* amorphous Ti66Hf16La13Al5: ML-DFT (r2SCAN) (remark: a learned potential made the glass; the modulus is about 15% above a fully relaxed glass's) tensile modulus 67 GPa
* a-In$_{0.8}$Ti$_{0.2}$O$_{1.6}$: ML-r2SCAN+rVV10 (remark: a learned potential made the glass) tensile modulus 109 GPa